{"formula": "SrLu2O4", "sg": "Fd-3m", "xc": "ML-HSE06", "reflectance below the gap": 0.088}
{"formula": "Ca2Al3O6F", "sg": "P-1", "xc": "ML-HSE06", "reflectance below the gap": 0.0557}
{"formula": "K2MgH4", "sg": "Pnma", "xc": "ML-HSE06", "reflectance below the gap": 0.0564}
{"formula": "MgMnB4F16", "sg": "Pnn2", "xc": "ML-r²SCAN+U and HSE06", "reflectance below the gap": 0.0240}
{"formula": "Sr2CoGe2O7", "sg": "P2_1/c", "xc": "ML-r²SCAN+U and HSE06", "reflectance below the gap": 0.071}
{"formula": "BaSn4Te5", "sg": "Immm", "xc": "ML-r²SCAN and r²SCAN+rVV10", "reflectance below the gap": 0.451}
{"formula": "CaPtO3", "sg": "P2_1/m", "xc": "ML-r²SCAN and HSE06", "reflectance below the gap": 0.158}
{"formula": "C10H12La2O14", "sg": "P-1", "xc": "ML-r²SCAN and r²SCAN+rVV10", "reflectance below the gap": 0.0597}
{"formula": "KNa2Ba6(BO3)5", "sg": "C2", "xc": "ML-r²SCAN", "reflectance below the gap": 0.075}
{"formula": "PdAsF5", "sg": "P-1", "xc": "ML-r²SCAN and HSE06", "reflectance below the gap": 0.0605}
{"formula": "KInO2", "sg": "P6_3/mmc", "xc": "ML-r²SCAN", "reflectance below the gap": 0.095}
{"formula": "Ba2TiOF6", "sg": "Cc", "xc": "ML-HSE06", "reflectance below the gap": 0.0564}
{"formula": "Ga4TiO4Se4", "sg": "C2/c", "xc": "ML-HSE06", "reflectance below the gap": 0.187}
{"formula": "BaCo(SeO4)2", "sg": "C2/c", "xc": "ML-r²SCAN+U and HSE06", "reflectance below the gap": 0.069}
{"formula": "MgSnF6", "sg": "R-3", "xc": "ML-r²SCAN and HSE06", "reflectance below the gap": 0.0288}
{"formula": "Sr2La2O5", "sg": "Ima2", "xc": "ML-HSE06", "reflectance below the gap": 0.095}